Estimates, from a fitted model

Columns: ML-estimated band gap energy [electron volts]; ML-estimated point of fusion [kelvin]; ML-estimated heat of formation [eV per atom]
NaBi3F10 (sodium bismuth fluoride): 4.64 890 -2.48
Li0.97Co0.03NbO3 (lithium cobalt niobium oxide): 3.16 1500 -2.76
CsMo0.4S0.6PO6: 2.92 930 -2.16
SnSb0.4Bi0.6BS4: 1.78 900 -0.46
Ga3MnCBiO9 (space group Pnma): 3.02 1300 -1.88
Ba4WBr2N4: 2.68 1400 -1.47
Cs2HgGe3Se8: 2.17 880 -0.64
MgTe2S3: 1.63 800 -0.53